These calculated values have been blurred a little, so none is exact.

With the approximate r2SCAN functional, the lowest energy found relative to the nearest pair (charge -2, 3.81 Å apart) for an oxygen–tin divacancy in rutile tin dioxide (remark: v_O–v_Sn can rearrange into a lower defect) works out to 2.0 eV.
In approximate r2SCAN, the segregation energy (from the interior of AlN) associated with Sb incorporated on the N sublattice at the AlN-on-GaN(0001) interface (2.85×10¹⁴/cm²) is about -2.1 eV.
Q: What is the approximate HSE06 segregation energy (from the interior of Si) for Li in an interfacial interstitial site of the Ge-on-Si(001) heterostructure (1.69×10¹⁴/cm²)? A: -0.02 eV.
Note on a pair made of a Sn vacancy and interstitial H in tetragonal tin monoxide: binding energy (positive if they attract) (between neutral defects) with approximate HSE06 is about 2.1 eV.
At the approximate r2SCAN level, the transition level above valence band (-1/-3) for a pair made of substitutional Ba on the Hf site and substitutional F on the O site in monoclinic hafnium oxide is about 5.11 eV.
The approximate r²SCAN+rVV10 with HSE06 band edges valence offset (film less substrate) for SmSI(0001) grown on aluminum phosphide (110) (remark: 4f levels left out) is -0.35 eV.
